| compound | space group | case | method | formation energy of a close antisite pair [eV] |
|---|---|---|---|---|
| Ge2 Sc1 | Fddd, #70 | one germanium and one scandium atom with their lattice sites swapped, charge: 0 | ML-r²SCAN | 3.04 |
| Si1 W1 Y1 | Pnma, #62 | one tungsten and one silicon atom with their lattice sites swapped, charge: 0 | ML-r²SCAN | 3.17 |
| Al1 Co1 La1 O6 Y1 | P2_1, #4 | one aluminum and one lanthanum atom with their lattice sites swapped, charge: 0 | ML-r²SCAN | 5.09 |
| Al3 Ba2 Cu2 | C2/m, #12 | one aluminum and one copper atom with their lattice sites swapped, charge: 0 | ML-r²SCAN | 0.53 |
| Mg2 N2 Sr1 | P-3m1, #164 | one magnesium and one strontium atom with their lattice sites swapped, charge: 0 | ML-r²SCAN | 2.77 |
| LiLaGe2 | Pnma | La and Ge on each other's sites, charge: 0 | ML-r²SCAN | 4.04 |
| Ga1 In1 O4 Zn1 | Imma, #74 | one indium and one gallium atom with their lattice sites swapped, charge: 0 | ML-r²SCAN | -0.05 |
| CdAl2SiAs4 | I-4 | As and Cd on each other's sites, charge: 0 | ML-r²SCAN | 2.55 |